We used a machine-learned model to estimate what the named method would give for every value below; these are not calculations or measurements. Some random noise has been added.

Q: What is the surrogate r²SCAN relaxed separation work (lower of the values for leaving the impurity on the film or on the substrate) for the Ag(111)/N-terminated Ta$_2$N($\bar{1}$2$\bar{1}$1) junction incorporating O at 12.7 atoms per nm² (remark: not checked against measurements)? A: 0.5 J/m2.
For reference, the surrogate r²SCAN relaxed interfacial work of separation for Mo(110) bonded to CoSi(110) with C impurities at 6.2e14 cm⁻² in between (remark: not checked against measurements) is 3.0 J/m2.
Next is the interface between K(110) and GaN(10$\bar{1}$0) containing a sheet density of 5.7e14 Zr atoms per cm² (remark: not checked against measurements), where surrogate r²SCAN puts the work of separation at 0.63 J/m2.
For Ta$_2$Si(112) covered first with N at 1/3 monolayer coverage and then with Au(111) (remark: not checked against measurements), the separation energy per unit area (after relaxation, impurity kept on the side that minimizes the energy) at the surrogate r²SCAN level of theory is 1.8 J/m2.
Here the work of separation for the RuAl(110)/MoB(112) boundary decorated with a sheet density of 3.9e14 C atoms per cm² (remark: not checked against measurements) is given by surrogate r²SCAN as about 3.6 J/m2.
For an interface holding 13.7 C atoms per square nanometre between Pd(001) and Li$_3$PO$_4$(010) (remark: not checked against measurements), the surrogate r²SCAN work of separation (relaxed, with the impurity staying on whichever surface gives the lower energy) is about 0.1 J/m2.
Going by surrogate r2SCAN+rVV10, the relaxed work of adhesion for the Ir(001)/TiN(001) interface after the addition of an amount of B equivalent to 0.45 ML (remark: this method has passed no lab check, and failed one on pairs that react) should be 3.0 J/m2.
